These calculated values have been blurred a little, so none is exact

approximate HSE06 gives the nearest-neighbour pair of C on the O sublattice and S substituting for O in monoclinic HfO2 (remark: a level of C_O–S_O may be missing) a ε(+2/+1) referenced to the valence band edge of 2.65 eV.